amorphous SiO₂–HfO₂ dielectric stack incorporating a layer of Tm–W–O with cation fractions of 50% Tm and 50% W by ML-r2SCAN meta-GGA (remark: a learned potential made the glass; this method failed a lab check; the HfO2 is largely crystalline) => threshold voltage shift -0.120 V